Compound  Symmetry  Functional  Elastic constant (C44) [GPa]
Zn5Si15Ir12Pd4  Pm, no. 6  ML-r²SCAN  78.8
Ba4CaAg3O9  Pm-3n, no. 223  ML-r²SCAN  30.8
Ca2Ag4Ga3Sn  P4/mmm, no. 123  ML-r²SCAN  19.9
Sc8SnGe5  I-4, no. 82  ML-r²SCAN  45.4
Pa5Cu3Ag6Rh2Au4  Fm-3m, no. 225  ML-r²SCAN  41.2
MnGa2S4  Cccm, no. 66  ML-r²SCAN  24.9
ScMn6Ti6  P6/mmm, no. 191  ML-r²SCAN  62.6
Ba2CuAgBr2  P-6m2, no. 187  ML-r²SCAN  16.0
Ba(OH)Br  P4/n, no. 85  ML-r²SCAN  13.8
Pt7Ti  Fm-3m  ML-r²SCAN  97.9
ScTa2C3  R3m  ML-r²SCAN  206.7
Ta8NbMo2  C2/m, no. 12  ML-r²SCAN  66.5
Sc6Nb3Ga3Ru3O5  P3m1  ML-r²SCAN  79.7
SrGaCu2  R-3m, no. 166  ML-r²SCAN  13.1
LuSc2P3  P-3m1, no. 164  ML-r²SCAN  82.7
MgPt6Ag  Fm-3m, no. 225  ML-r²SCAN  92.2